Estimates from a network trained on simulations for possibly hypothetical materials.

With ML-DFT-r2SCAN, we obtain for Ti3Pt5 on AlN(10-10) an interfacial energy γ of 2.05 J/m2. Calculations on a Ni/SiGe (100) Schottky contact with ML-DFT-r2SCAN yield an interfacial energy γ of -0.77 J/m2. With ML-DFT-r2SCAN, we obtain for a ZrGa₂/CdS (0001̄) Schottky contact an interfacial energy γ of -0.14 J/m2. Calculations on a VRh/O-terminated diamond (100) Schottky contact with ML-DFT-r2SCAN yield an interfacial energy γ of -3.57 J/m2. Calculations on TiRu on BeTe(001) with ML-DFT-r2SCAN yield an interfacial energy γ of 1.37 J/m2. With ML-DFT-r2SCAN, we obtain for VN on AlGaAs2(001) an interfacial energy γ of 0.76 J/m2. Calculations on a NbAl₃/CdS (101̄0) Schottky contact with ML-DFT-r2SCAN yield an interfacial energy γ of 0.86 J/m2. Calculations on VPt on AlGaN2(0001) with ML-DFT-r2SCAN yield an interfacial energy γ of 1.16 J/m2. Calculations on Co on diamond(001) with ML-DFT-r2SCAN yield an interfacial energy γ of 4.39 J/m2. With ML-DFT-r2SCAN, we obtain for Os on Ga2AsP(001) an interfacial energy γ of 1.93 J/m2. With ML-DFT-r2SCAN, we obtain for an Er/Ga₂AsP (110) Schottky contact an interfacial energy γ of -3.27 J/m2. Calculations on an YIn₃/AlN (0001) Schottky contact with ML-DFT-r2SCAN yield an interfacial energy γ of 1.43 J/m2. Calculations on a NbCrN/GaN (0001̄) Schottky contact with ML-DFT-r2SCAN yield an interfacial energy γ of -0.06 J/m2. Calculations on a ZrN/ZnTe (110) Schottky contact with ML-DFT-r2SCAN yield an interfacial energy γ of 1.27 J/m2. Calculations on a Zr₅Ge₃/c-BN (001) Schottky contact with ML-DFT-r2SCAN yield an interfacial energy γ of 3.32 J/m2. With ML-DFT-r2SCAN, we obtain for a VNi₂/Si (110) Schottky contact an interfacial energy γ of -0.26 J/m2. Calculations on a CoSi/InP (110) Schottky contact with ML-DFT-r2SCAN yield an interfacial energy γ of 1.71 J/m2. Calculations on a MgIn/CdTe (110) Schottky contact with ML-DFT-r2SCAN yield an interfacial energy γ of -0.10 J/m2. With ML-DFT-r2SCAN, we obtain for a TiRh₃/AlGaAs₂ (001) Schottky contact an interfacial energy γ of 0.35 J/m2. Calculations on a ScAs/InGaAs₂ (110) Schottky contact with ML-DFT-r2SCAN yield an interfacial energy γ of 0.77 J/m2. With ML-DFT-r2SCAN, we obtain for a GdSi/β-Ga₂O₃ (010) Schottky contact an interfacial energy γ of -1.44 J/m2. Calculations on Ni2In on Ge(001) with ML-DFT-r2SCAN yield an interfacial energy γ of 0.09 J/m2. With ML-DFT-r2SCAN, we obtain for a HfGa₃/ZnS (110) Schottky contact an interfacial energy γ of 0.71 J/m2. Calculations on a NiGe/β-Ga₂O₃ (010) Schottky contact with ML-DFT-r2SCAN yield an interfacial energy γ of 1.74 J/m2. Calculations on a Ni₂Ge/ZnO (0001̄) Schottky contact with ML-DFT-r2SCAN yield an interfacial energy γ of 1.50 J/m2. With ML-DFT-r2SCAN, we obtain for a Mo₃Os/AlSb (001) Schottky contact an interfacial energy γ of 1.18 J/m2. With ML-DFT-r2SCAN, we obtain for a Hf₂Pd/AlAs (110) Schottky contact an interfacial energy γ of 0.59 J/m2. With ML-DFT-r2SCAN, we obtain for a Mg₃La/Si (111) Schottky contact, with segregated Cl an interfacial energy γ of -0.73 J/m2. With ML-DFT-r2SCAN, we obtain for RhSi on BP(001) an interfacial energy γ of 1.33 J/m2. With ML-DFT-r2SCAN, we obtain for a VPd₂/α-Ga₂O₃ (0001) Schottky contact an interfacial energy γ of 1.15 J/m2. With ML-DFT-r2SCAN, we obtain for a PtSn/Si (110) Schottky contact an interfacial energy γ of 0.34 J/m2. With ML-DFT-r2SCAN, we obtain for an YSb/β-Ga₂O₃ (100) Schottky contact an interfacial energy γ of -2.89 J/m2.